Surrogate-model predictions

Q: What does ML-predicted r²SCAN+rVV10 give for Pm-3m Cu3Au(110) on Fm-3m K2Se(110) (remark: this method failed a lab check: work of separation)?
A: The work of separation is 1.05 J/m².

Q: What does ML-predicted r²SCAN+rVV10 give for Ba₃As₂O₈ (0001) [R3̄m] with an Ag (100) [Fm3̄m] overlayer (remark: this method failed a lab check: work of separation)?
A: The work of separation is 0.43 J/m².

Q: What does ML-predicted r²SCAN+rVV10 give for Zr₃AlN (001) [Cmcm] with a NiS (112̄0) [R3m] overlayer?
A: The work of separation is 3.4 J/m².

Task: estimate the ML-predicted r²SCAN+rVV10 result for Fm-3m LaMg3(110) on R-3m B(01-12) (remark: this method failed a lab check: work of separation).
Answer: work of separation 3.19 J/m²

Q: What does ML-predicted r²SCAN+rVV10 give for P6/mmm LaCu2(10-11) on Fm-3m NaCl(110) (remark: this method failed a lab check: work of separation)?
A: The work of separation is 0.61 J/m².

Q: What does ML-predicted r²SCAN+rVV10 give for ZrO₂ (100) [P4₂/nmc] with a WSi₂ (101) [I4/mmm] overlayer (remark: this method failed a lab check: work of separation)?
A: The work of separation is 1.27 J/m².

Q: What does ML-predicted r²SCAN+rVV10 give for P-3m1 ZrSe2(0001) on R-3m Ba2NF(0001)?
A: The work of separation is 0.65 J/m².

Task: estimate the ML-predicted r²SCAN+rVV10 result for Fd-3m YIr2(100) on Fd-3m La2Sn2O7(100) (remark: this method failed a lab check: work of separation).
Answer: work of separation 3.97 J/m²